Estimated by a model fitted to DFT

compound; functional; remark; W_sep [J/m^2]
Cr(110) bonded to HfSi(111); surrogate r2SCAN+rVV10; this method has passed no lab check, and failed one on pairs that react; 3.6
P63/mmc Zn(0001) on I-42d CuGaS2(103); surrogate r2SCAN+rVV10; this method failed a lab check: work of separation; 0.92